{"compound": "Y2Cu2O", "space_group": "C2/m", "method": "ML-r²SCAN+rVV10", "v_t [km/s]": 2.23}
{"compound": "HfV4Sb", "space_group": "C2/m", "method": "ML-r2SCAN meta-GGA", "v_t [km/s]": 2.80}
{"compound": "Ba2ZnMn3Si4", "space_group": "P-4m2", "method": "ML-r2SCAN meta-GGA", "v_t [km/s]": 3.07}
{"compound": "AlGaAg2Ge2Te8", "space_group": "P-1", "method": "ML-r²SCAN+rVV10", "v_t [km/s]": 1.54}
{"compound": "YCrO4Cl", "space_group": "C2/m", "method": "ML-r2SCAN meta-GGA", "v_t [km/s]": 2.53}
{"compound": "TiCoIrSn", "space_group": "F-43m", "method": "ML-r2SCAN meta-GGA", "v_t [km/s]": 2.59}
{"compound": "TiB4O2N4", "space_group": "P-1", "method": "ML-r2SCAN meta-GGA", "v_t [km/s]": 5.07}
{"compound": "CuSr3Co8", "space_group": "R3m", "method": "ML-r2SCAN meta-GGA", "v_t [km/s]": 1.90}
{"compound": "BiAsO3", "space_group": "R3m", "method": "ML-r2SCAN meta-GGA", "v_t [km/s]": 1.53}
{"compound": "MgZr6N", "space_group": "P-1", "method": "ML-r2SCAN meta-GGA", "v_t [km/s]": 2.68}
{"compound": "Ca3Fe30Ge2C3", "space_group": "Fdd2", "method": "ML-r2SCAN meta-GGA", "v_t [km/s]": 3.07}
{"compound": "MgCo2P2", "space_group": "I4/mmm", "method": "ML-r2SCAN meta-GGA", "v_t [km/s]": 3.89}
{"compound": "Ta2PtS6", "space_group": "C2/m", "method": "ML-r²SCAN+rVV10", "v_t [km/s]": 1.98}
{"compound": "Sc2TiN2", "space_group": "P-3m1", "method": "ML-r2SCAN meta-GGA", "v_t [km/s]": 4.10}
{"compound": "Nb5RuP3", "space_group": "P63/mcm", "method": "ML-r2SCAN meta-GGA", "v_t [km/s]": 3.38}
{"compound": "C38H24Co2Tc6O10", "space_group": "P-1", "method": "ML-r²SCAN+rVV10", "v_t [km/s]": 2.02}
{"compound": "K2SnBr6", "space_group": "Fm-3m", "method": "ML-r²SCAN+rVV10", "v_t [km/s]": 1.41}
{"compound": "Mn4Ti", "space_group": "R-3m", "method": "ML-r2SCAN meta-GGA", "v_t [km/s]": 3.03}
{"compound": "Ba8CaMg2", "space_group": "P63/m", "method": "ML-r2SCAN meta-GGA", "v_t [km/s]": 1.31}
{"compound": "Cs2MnRe6Cl18", "space_group": "R-3", "method": "ML-r2SCAN meta-GGA", "v_t [km/s]": 1.50}
{"compound": "CsCa2Cl5", "space_group": "I4/mcm", "method": "ML-r²SCAN+rVV10", "v_t [km/s]": 2.27}
{"compound": "Ni3SbO4(AsO4)", "space_group": "C2/m", "method": "ML-r²SCAN+U", "v_t [km/s]": 3.44}
{"compound": "TiNI", "space_group": "Pmmn", "method": "ML-r²SCAN+rVV10", "v_t [km/s]": 2.50}
{"compound": "Ba3Er2Se5Cl2", "space_group": "I4/mmm", "method": "ML-r2SCAN meta-GGA", "v_t [km/s]": 2.06}
{"compound": "SrCa2Zn6", "space_group": "P6/mmm", "method": "ML-r2SCAN meta-GGA", "v_t [km/s]": 2.06}
{"compound": "La15Th20Ga9Pd6", "space_group": "P-1", "method": "ML-r2SCAN meta-GGA", "v_t [km/s]": 1.61}
{"compound": "ZrCrAl4", "space_group": "Pmma", "method": "ML-r2SCAN meta-GGA", "v_t [km/s]": 3.96}
{"compound": "Sc2MgHgTe5", "space_group": "Cmc21", "method": "ML-r²SCAN+rVV10", "v_t [km/s]": 1.67}
{"compound": "Al4Ga4CuRh3", "space_group": "P42/mmc", "method": "ML-r2SCAN meta-GGA", "v_t [km/s]": 2.52}
{"compound": "Mg2TeSe", "space_group": "P3m1", "method": "ML-r²SCAN+rVV10", "v_t [km/s]": 1.99}
{"compound": "Ag2MgGeSe4", "space_group": "I-42m", "method": "ML-r²SCAN+rVV10", "v_t [km/s]": 1.60}
{"compound": "NaGa3Sn3As4Pb", "space_group": "Cmmm", "method": "ML-r2SCAN meta-GGA", "v_t [km/s]": 2.20}